Estimated by a model fitted to DFT

[ML-estimated r2SCAN+rVV10] Co2Al9(101)/HfSe2(0001) interface (remark: this method failed a lab check: work of separation): work per unit area to separate the interface into two free surfaces = 1 J/m²
[ML-estimated r2SCAN+rVV10] Cu3Al(100)/c-BN(111)B interface (remark: this method failed a lab check: work of separation): work per unit area to separate the interface into two free surfaces = 2 J/m²
[ML-estimated r2SCAN+rVV10] Ba(110)/IrO2(110) (rutile type) (remark: this method has passed no lab check, and failed one on pairs that react): reversible work per unit area to separate the interface into two free surfaces = 3.5 J/m²
[ML-estimated r2SCAN+rVV10] Pd3Te2(010)/GeF2(100) interface (remark: this method failed a lab check: work of separation): work per unit area to separate the interface into two free surfaces = 0.6 J/m²
[ML-estimated r2SCAN+rVV10] TmTl(110)/Pb(110) interface: work per unit area to separate the interface into two free surfaces = 1.4 J/m²
[ML-estimated r2SCAN+rVV10] Ti(0001) on Zr-ended Zr2SnC(0001) (211 MAX structure) (remark: this method has passed no lab check, and failed one on pairs that react): reversible work per unit area to separate the interface into two free surfaces = 3.9 J/m²
[ML-estimated r2SCAN+rVV10] Pa-3 CuS2(100) on P4mm BaTiO3(100) (remark: this method failed a lab check: work of separation): work per unit area to separate the interface into two free surfaces = 0.7 J/m²
[ML-estimated r2SCAN+rVV10] Ga(111)/Ge2Sb2Te5(0001) interface (remark: this method failed a lab check: work of separation): work per unit area to separate the interface into two free surfaces = 0.6 J/m²
[ML-estimated r2SCAN+rVV10] CoPt(101)/TaSe3(10-1) interface: work per unit area to separate the interface into two free surfaces = 0.9 J/m²
[ML-estimated r2SCAN+rVV10] I4/mmm In(001) on Fm-3m TbAs(100): work per unit area to separate the interface into two free surfaces = 0.8 J/m²
[ML-estimated r2SCAN+rVV10] TiW(100) [bcc (100)]/BaAu2P4(001) interface (remark: this method failed a lab check: work of separation): work per unit area to separate the interface into two free surfaces = 4.3 J/m²
[ML-estimated r2SCAN+rVV10] As(0001)/cubic GeTe(111) interface (remark: this method failed a lab check: work of separation): work per unit area to separate the interface into two free surfaces = 0.4 J/m²
[ML-estimated r2SCAN+rVV10] Fdd2 Au2O3(110) on R-3m NaYS2(10-14): work per unit area to separate the interface into two free surfaces = 2.5 J/m²
[ML-estimated r2SCAN+rVV10] Pm-3m TmIn3(110) on Pmmn Ag3Sn(001): work per unit area to separate the interface into two free surfaces = 1.6 J/m²
[ML-estimated r2SCAN+rVV10] Hf(0001) on VB(111) (CrB structure) (remark: this method has passed no lab check, and failed one on pairs that react): reversible work per unit area to separate the interface into two free surfaces = 4.6 J/m²
[ML-estimated r2SCAN+rVV10] SrHfO3(010)/orthorhombic SrZrO3(010) interface: work per unit area to separate the interface into two free surfaces = 3 J/m²
[ML-estimated r2SCAN+rVV10] Pt2Ge(10-10)/CdGeAs2(110) interface (remark: this method failed a lab check: work of separation): work per unit area to separate the interface into two free surfaces = 1.9 J/m²
[ML-estimated r2SCAN+rVV10] TbAs(100)/YPd3(111) interface: work per unit area to separate the interface into two free surfaces = 2.1 J/m²
[ML-estimated r2SCAN+rVV10] ZrIr3(100)/Ni3P(100) interface: work per unit area to separate the interface into two free surfaces = 4.3 J/m²
[ML-estimated r2SCAN+rVV10] Ta2AlC(0001)/ScB12(111) interface: work per unit area to separate the interface into two free surfaces = 8.1 J/m²
[ML-estimated r2SCAN+rVV10] Nd2O2Se(01-11)/MnSe(100) interface: work per unit area to separate the interface into two free surfaces = 1 J/m²
[ML-estimated r2SCAN+rVV10] Cr(100)/MnS(100) interface (remark: this method failed a lab check: work of separation): work per unit area to separate the interface into two free surfaces = 1.6 J/m²
[ML-estimated r2SCAN+rVV10] P-6m2 WN(0001) on P63mc CdS(0001)B (remark: this method failed a lab check: work of separation): work per unit area to separate the interface into two free surfaces = 3.1 J/m²
[ML-estimated r2SCAN+rVV10] Rh(001) on NbN(001) (rock salt structure) (remark: this method has passed no lab check, and failed one on pairs that react): reversible work per unit area to separate the interface into two free surfaces = 3.7 J/m²
[ML-estimated r2SCAN+rVV10] Mo3Te4(10-11)/AuZn(100) interface: work per unit area to separate the interface into two free surfaces = 1.4 J/m²
[ML-estimated r2SCAN+rVV10] YB4(001)/Hf2N2S(01-11) interface (remark: this method failed a lab check: work of separation): work per unit area to separate the interface into two free surfaces = 1.7 J/m²
[ML-estimated r2SCAN+rVV10] Ti2AlN(0001)/ScAl3(111) interface: work per unit area to separate the interface into two free surfaces = 4.4 J/m²
[ML-estimated r2SCAN+rVV10] Rh(100)/MgAl2O4(100) interface (remark: this method failed a lab check: work of separation): work per unit area to separate the interface into two free surfaces = 1.6 J/m²
[ML-estimated r2SCAN+rVV10] Pt(001)/AlPO4(10−12) (berlinite type) (remark: this method failed a lab check: a work of adhesion's change between two substrates): reversible work per unit area to separate the interface into two free surfaces = 0.7 J/m²
[ML-estimated r2SCAN+rVV10] Mg(0001)/Fe4N(100) interface: work per unit area to separate the interface into two free surfaces = 2.5 J/m²
[ML-estimated r2SCAN+rVV10] ScNbO4(010)/BeSiN2(010) interface: work per unit area to separate the interface into two free surfaces = 2.7 J/m²
[ML-estimated r2SCAN+rVV10] NdAlO3(11-20)/B6P(10-11) interface: work per unit area to separate the interface into two free surfaces = 2.3 J/m²